Estimates for ideal, clean interfaces

Task: estimate the surrogate r2SCAN+rVV10 result for IrSi(010) on top of Zr₃Te(101).
Answer: work of separation 3.55 J/m²

Q: What does surrogate r2SCAN+rVV10 give for NiB(111) on top of Ir₂P(100)?
A: The work of separation is 5.32 J/m².

Task: estimate the surrogate r2SCAN+rVV10 result for Ir₂Si(100) on top of BaZnF₄(110) (remark: this method failed a lab check: work of separation).
Answer: work of separation 0.71 J/m²

Task: estimate the surrogate r2SCAN+rVV10 result for F-43m CdTe(111)B on P-3m1 SrMg2N2(0001).
Answer: work of separation 0.82 J/m²

Task: estimate the surrogate r2SCAN+rVV10 result for R-3m HgIn(10-14) on Pm-3m NbO(100).
Answer: work of separation 2.25 J/m²

Q: What does surrogate r2SCAN+rVV10 give for CoPt(101) on top of ScB₂(112̄0)?
A: The work of separation is 3.86 J/m².

Task: estimate the surrogate r2SCAN+rVV10 result for Mo₃Al₂C(110) on top of Pt(110).
Answer: work of separation 5.56 J/m²

Q: What does surrogate r2SCAN+rVV10 give for MoSi₂(001) on top of HoTl(111)?
A: The work of separation is 2.65 J/m².

Q: What does surrogate r2SCAN+rVV10 give for SrRuO₃(100) on top of ScAl₃(110)?
A: The work of separation is 3.28 J/m².

Task: estimate the surrogate r2SCAN+rVV10 result for AuZn(110) on top of MgAu(110).
Answer: work of separation 2.38 J/m²

Task: estimate the surrogate r2SCAN+rVV10 result for NbAs(001) on top of ThIr₅(101̄0).
Answer: work of separation 5.42 J/m²

Task: estimate the surrogate r2SCAN+rVV10 result for Cmcm YGe(010) on Pnma SrRuO3(100).
Answer: work of separation 2.61 J/m²

Task: estimate the surrogate r2SCAN+rVV10 result for Zn(101̄0) on top of SrN₆(011) (remark: this method failed a lab check: work of separation).
Answer: work of separation 0.37 J/m²

Q: What does surrogate r2SCAN+rVV10 give for Hf₂Ge(101) on top of Ta(100)?
A: The work of separation is 3.96 J/m².

Q: What does surrogate r2SCAN+rVV10 give for P6/mmm NbAu2(10-10) on Fm-3m Mg2Ge(110) (remark: this method failed a lab check: work of separation)?
A: The work of separation is 2.8 J/m².

Task: estimate the surrogate r2SCAN+rVV10 result for P4/mmm MnPd(110) on P6/mmm VB2(10-12).
Answer: work of separation 3.66 J/m²